Estimates, from a fitted model

# ML-estimated energy gap [eV]; ML-estimated Debye temperature θ_D [K]; ML-estimated formation enthalpy [eV/atom]
Sb1.95Cr0.05Te3 = 0.27 161 -0.12
Cs2Zn3Te4 = 2.71 153 -0.9
TlHgPO = 1.10 144 -0.58
K2Ag8Zn4Ge4S17 = 2.46 243 -0.58
Cs3CuTaHClO5 = 2.54 201 -2.1
Na4Mg0.95Be0.05Si2Se6 = 2.94 228 -1.1
Ca0.98Sr0.02Ce2S4 = 2.16 300 -2.4
Ga2SnSe5 = 1.78 213 -0.63
H0.5Nb0.3V0.7O2 = 1.37 536 -2.4
Hg2AgAlS4 = 1.66 193 -0.54
EuCs0.15Rb0.85Se2 = 1.48 173 -1.8
Mn0.85Co0.15O = 3.39 480 -1.9
Mg2S3Zn = 4.31 356 -1.5
SbS3 = 1.87 209 -0.22
Tb4Ti(SO)4 = 0.97 335 -3.0
P1.9As0.1PbO4 = 4.07 261 -2.0
Dy4(SeS)3 = 2.18 255 -2.2
Ca3Ni3S4I2Br2 = 1.50 205 -1.3
In5O5Br = 1.85 283 -1.6
Sr0.5Ba0.5Ca3Ti4O12 = 3.35 588 -3.5
Li0.95Ag0.05Br = 6.20 246 -1.7
SbSe0.85S0.15 = 0.74 193 -0.24
CeOAsSe2 = 0.83 228 -1.7
RbEr2S7Sb = 2.16 218 -1.4
K2Sn0.9In0.1I5.93 = 1.39 105 -1.0
Pb0.9Mg0.1TiO3 = 3.70 323 -2.6
CrBr = 1.96 181 -0.68
Er(BiS2)3 = 0.95 208 -0.78
K2CrH2OF5 = 4.08 348 -2.5
CaCu4S3 = 1.77 286 -0.77
Zn0.986Te0.6418S0.1132Sb0.259 = 1.47 239 -0.51
FeLu2O6Rh = 1.47 389 -2.6